Machine-learning estimates, not calculations

At the ML-estimated HSE06 level, tin substituting for aluminum paired with the aluminum vacancy in α-Al2O3 [R-3c] (remark: shallow levels aren't counted) shows a depth of the -2/-4 level below the CBM of 1.17 eV.
According to ML-predicted r2SCAN, mobile interstitial S with charge -2 in SiC (4H) has a kinetic barrier to long-range diffusion of 1.76 eV.
According to estimated HSE06, As on O's site next to Ti on Hf's site in polar orthorhombic HfO2 has a binding energy of the neutral pair of 0.85 eV.
According to ML-HSE06, Zr at a site normally held by Al immediately neighbouring Be at a site normally held by Al in zinc-blende AlAs [F-43m] has a binding energy of the -1 complex of 0.14 eV.
According to ML-HSE06, Mo substituting for In as a nearest neighbour of the Li-on-In substitution in bixbyite In2O3 has an equilibrium binding energy at the conduction band's bottom of 1.54 eV.
At the ML-estimated HSE06 level, As replacing a N atom next to a Cl atom at an interstitial site in wurtzite AlN (remark: shallow levels aren't counted) shows a +3/+2 level, VBM-referenced of 0.37 eV.
According to ML-predicted HSE06, Na substituting Be and migrating via a Be vacancy carrying total charge -3 in BeO (wurtzite) has an activation energy for migration of 2.25 eV.
According to ML-predicted HSE06, the nearest-neighbour pair of substitutional Ge on the Zr site and the O vacancy in HfZrO4 [Pc] (an ordered alloy) has a complex binding energy, Ge_Zr(0) + v_O(+2) → Ge_Zr–v_O(+2) of 0.94 eV.
According to surrogate HSE06, the Ca_Zr-Mg_Zr complex in monoclinic ZrO2 [P21/c] (remark: shallow levels aren't counted) has a CBM-referenced depth of ε(-2/-4) of 3.16 eV.
At the surrogate HSE06 level, interstitially diffusing Sn in charge state +4 in ZnS [F-43m] (zinc-blende) shows a migration barrier of 1.85 eV.
According to ML-predicted HSE06, the As_Si substitutional defect adjacent to P on the O sublattice in alpha-quartz SiO2 [P3221] has a E_B (neutral) of 3.64 eV.
At the ML-HSE06 level, substitutional W on the In sublattice beside a Si_In substitution in ZB InP (remark: shallow levels aren't counted) shows a +2/+1 thermodynamic level (from VBM) of 1.03 eV.
According to surrogate HSE06, Ca at a site normally held by Ti and Sb on the Ti sublattice side by side in anatase (TiO2) has a fixed-charge binding energy (q = +1) of 0.12 eV.
According to ML-r2SCAN, F interstitial [+1] in ZnO [P63mc] (wurtzite) has a migration barrier of 1.36 eV.
According to ML-estimated HSE06, a nearest-neighbor pair of interstitial H and Ta replacing a La atom in hexagonal La2O3 has a fixed-charge binding energy for Ta_La(+2) + H_i(-1) → Ta_La–H_i(+1) of 0.79 eV.
According to surrogate HSE06, S migration by the vacancy mechanism in Y2O3 [Ia-3] (bixbyite, on O's site, paired with a vacancy of O, charge 0) has a migration energy of 2.93 eV.